Values estimated by a neural network for known or invented materials

[ML-r²SCAN] CaAg6Sn6 (Immm): imaginary part of the interband dielectric function at 3 eV = 11.7
[ML-r²SCAN+rVV10] K2Se (P63/mmc): Debye temperature (Θ_D) = 199 K
[ML-r²SCAN shifted to the HSE06 gap] K2RbRhO4 (P3): direct-transition absorption onset at α = 10 × 10⁴ cm⁻¹ = 2.52 eV
[ML-r²SCAN+rVV10] SrGa₄Te₇ (Pmn2₁): density = 5.15 g/cm3
[ML-HSE] SnNi(BO₃)₂ (R-3): estimated lowest direct bandgap = 5.39 eV
[ML-r²SCAN] Li₆GeSb (Pmm2): cohesive energy E_c = 2.47 eV atom⁻¹
[ML-r²SCAN] ScGa₃NiIr₃Au₁₂ (P4/mmm): figure of merit ρ_0λ = 16.9 ×10⁻¹⁶ Ω m²
[ML-r²SCAN] Ni₂PdPt₆Rh₆ (C2/m): estimated E_g^SOC = 0.00 eV